# Machine-learning estimates for real and hypothetical materials (not first-principles results)

We ran ML-r2SCAN+U on Hg₂PuF₈ [I4̄] and found that its me* is 23.4 m₀.
We ran ML-DFT (r2SCAN) on Sm₄EuNi₃C [C2/m] and found that its rigidity modulus is 22.9 GPa.
When the AlSb/In₀.₃₇₅Al₀.₄₃₇₅Ga₀.₁₈₇₅As₀.₄₃₇₅Sb₀.₅₆₂₅ interface, strained to GaSb (110) is calculated with ML-HSE06 + spin-orbit coupling (remark: this method failed a lab check), the valence band offset of AlSb with respect to In₀.₃₇₅Al₀.₄₃₇₅Ga₀.₁₈₇₅As₀.₄₃₇₅Sb₀.₅₆₂₅ is 0.02 eV.
We ran an ML model of a dielectric-dependent hybrid + spin-orbit coupling on the β-Al₁.₅In₀.₂₅Ga₀.₂₅O₃/β-Al₀.₇₅In₀.₅Ga₀.₇₅O₃ interface, strained to β-Al₀.₅Ga₁.₅O₃ (010) (remark: this method failed a lab check) and found that its conduction band offset of β-Al₀.₇₅In₀.₅Ga₀.₇₅O₃ with respect to β-Al₁.₅In₀.₂₅Ga₀.₂₅O₃ is -1.08 eV.
We ran ML-DFT (r2SCAN) on BeIn₂SiP₄ [P2₁] and found that its compression modulus is 80 GPa.
We ran ML-DFT (r2SCAN) on the Pd_Rh–Rh_Pd double antisite in Zn₂RhPd [Fm3̄m] (charge: 0) and found that its energy cost of swapping two nearby atoms is 0.09 eV.
We ran ML-r2SCAN+U+rVV10 on Tl₆V₄Br₉F₉ [P6̄m2] (remark: without LO-TO splitting) and found that its highest Γ-point phonon frequency is 589 cm⁻¹.
When defect chalcopyrite ZnIn₂Te₄ (temperature: 300) is calculated with ML-DFT (r2SCAN), the average lattice thermal conductivity κL at 300 K without isotope scattering (Boltzmann transport equation, r2SCAN) is 3.7 W/m-K.
We ran ML-DFT (r2SCAN) on a dilute Ti solute in In [I4/mmm] and found that its heat of solution ΔH_sol from the pure element is 0.28 eV.
When GaCrSe₃ [P31c] is calculated with ML-r2SCAN+rVV10 (remark: without LO-TO splitting), the highest Γ-point phonon frequency is 313 cm⁻¹.
We ran ML-r2SCAN+rVV10 on rhombohedral LaAlO₃(101̄4) on top of BaSnO₃(100), coincidence cell 2 (remark: this method failed a lab check) and found that its interfacial work of separation is 1.77 J m-2.
We ran ML-DFT (r2SCAN) on BaTl₃ [Pm3̄m] and found that its formation energy per atom is -0.39 eV atom⁻¹.